Estimates, from a fitted model

pretty sure the ML-estimated static dielectric constant of Zn9Ta3Mg2Li3O20 is 17

This thesis concerns CaTiTa2O8, which has an ML-estimated static permittivity of 80.

The ML-estimated thermal conductivity of Mo4Cs6SO18 is 1.0 W/m·K at ambient temperature.

The room-temperature ML-estimated band-gap energy in Cu2ZrCa2S5 [No. 12] is 1.3 eV.

W2AuS2Cl4 is characterized by an ML-estimated atomic volume of 22.4 Å³ per atom.

Take the ML-estimated elastic constant C44 of In2Ti3 to be 56 GPa.

Yes — the room-temperature ML-estimated bulk modulus of SnMoO4 is 228 GPa.

Update: CuSrSeBr ML-estimated band gap is 3.15 eV.

If I recall correctly, ErAlO3 has an ML-estimated refractive index of 2.0.

entry: Ba6Ag1.55Sn5.45S16 | ML-estimated volume per atom | 26.3 Å³

Q: What is the ML-estimated C_44 of AlCa (No. 221)?
A: 43.9 GPa.

Among its properties, K1.95Na0.05ZnSe2 has an ML-estimated E_g of 3.2 eV.

Sr0.24Pb0.76Se (No. 225) datasheet
ML-estimated bandgap (typ.): 0.76 eV

If I recall correctly, ZnZrO3 (zinc zirconate) has an ML-estimated static dielectric constant ε_s of 22.2.

OK so In0.25Sm0.75TeClO3 has an ML-estimated bandgap of 4.2 electron-volts.

Here we consider Ga2Fe3Si3, which has an ML-estimated Young modulus of 242 GPa.